These calculated values have been blurred a little, so none is exact

According to approximate HSE06, P on Si's site next to a vacancy of Hf in hafnon, HfSiO4 (remark: P_Si–v_Hf can rearrange into a lower defect) has a charge transition level (-1/-3) below the conduction band minimum of 5.57 eV.

According to approximate HSE06, Sc replacing a Si atom beside O replacing a C atom in 4H-SiC has a ε(0/-1) measured down from the conduction band edge of 0.76 eV.

According to approximate HSE06, Cd at a site normally held by Ga in the first coordination shell of a single H interstitial in zinc-blende GaP has a transition level below conduction band (0/-2) of 0.42 eV.

According to approximate HSE06, Sr on Zr's site next to a vacancy of O in monoclinic ZrO2 has a depth of the 0/-1 level below the CBM of 1.57 eV.

At the approximate HSE06 level, the Ga_As-S_As pair in zinc-blende GaAs [F-43m] shows a +1/0 level below the conduction band minimum of 1.07 eV.

At the approximate HSE06 level, Mo on In's site in bixbyite In2O3 shows a E_C − ε(+3/+2) of 1.07 eV.

At the approximate HSE06 level, the first-neighbour pair formed by the V_F defect and the Ca vacancy in CaF2 [Fm-3m] (remark: the host may rearrange around v_Ca–v_F(+2); a lower state of v_Ca–v_F(+2) may be missing; the host may rearrange around v_Ca–v_F(+1)) shows a charge transition level (+2/+1) below the conduction band minimum of 8.75 eV.

According to approximate HSE06, the O vacancy paired with the O vacancy in cubic Y2O3 [Ia-3] has a charge transition level (0/-1) below the conduction band minimum of 0.3 eV.